Machine-learning estimates, not calculations

When the LaZn (110) (Pm-3m)/CaTi₂O₄ (001) (Cmcm) interface is calculated with ML-estimated r²SCAN+rVV10, the W_sep is 1.67 J/m².

When Zr(0001) on NaCl(110) (rock salt structure) is calculated with ML-estimated r²SCAN+rVV10 (remark: this method failed a lab check: a work of adhesion's change between two substrates), the W_sep is 0.89 J/m².

When the HfMo₂ (100) (Fd-3m)/TiSe (10-10) (P6₃/mmc) interface is calculated with ML-estimated r²SCAN+rVV10, the W_sep is 2.64 J/m².

When the Rh (001)/Mo-ended Mo₃Si (001) (A15 type) interface is calculated with ML-estimated r²SCAN+rVV10 (remark: this method has passed no lab check, and failed one on pairs that react), the W_sep is 5.42 J/m².

We ran ML-estimated r²SCAN+rVV10 on P42/nmc Nb4O5(100) on Cmcm AgCuS(110) (remark: this method failed a lab check: work of separation) and found that its W_sep is 1.98 J/m².

When the YGe₃ (001) (Cmcm)/ThOTe (001) (P4/nmm) interface is calculated with ML-estimated r²SCAN+rVV10 (remark: this method failed a lab check: work of separation), the W_sep is 0.45 J/m².

When the CsS (010) (Immm)/Si (111) (Fd-3m) interface is calculated with ML-estimated r²SCAN+rVV10, the W_sep is 0.87 J/m².

We ran ML-estimated r²SCAN+rVV10 on P6/mmm YGa2(0001) on Pm-3m VTc(110) and found that its W_sep is 3.31 J/m².

When the Ta₂Ni (211) (I4/mcm)/LiF (100) (Fm-3m) interface is calculated with ML-estimated r²SCAN+rVV10 (remark: this method failed a lab check: work of separation), the W_sep is 0.67 J/m².

When the Nb (110)/RuO₂ (100) (rutile type) interface is calculated with ML-estimated r²SCAN+rVV10 (remark: this method has passed no lab check, and failed one on pairs that react), the W_sep is 4.9 J/m².

We ran ML-estimated r²SCAN+rVV10 on the K₂PtS₂ (001) (Immm)/Sb₂Se₃ (101) (Pnma) interface and found that its W_sep is 0.26 J/m².

When the HfN (100) (Fm-3m)/YCuS₂ (100) (Pnma) interface is calculated with ML-estimated r²SCAN+rVV10 (remark: this method failed a lab check: work of separation), the W_sep is 1.07 J/m².

When Pm-3m NdB6(111) on Pmn21 Cu2ZnSiS4(110) is calculated with ML-estimated r²SCAN+rVV10 (remark: this method failed a lab check: work of separation), the W_sep is 0.7 J/m².

When the RuSe₂ (100) (Pa-3)/CdSnP₂ (100) (I-42d) interface is calculated with ML-estimated r²SCAN+rVV10, the W_sep is 1.18 J/m².

When the FePt (001) (P4/mmm)/HfSiS (001) (P4/nmm) interface is calculated with ML-estimated r²SCAN+rVV10, the W_sep is 2.12 J/m².

When the HfIr₃ (111) (Pm-3m)/Si₂N₂O (100) (Cmc2₁) interface is calculated with ML-estimated r²SCAN+rVV10 (remark: this method failed a lab check: work of separation), the W_sep is 3.41 J/m².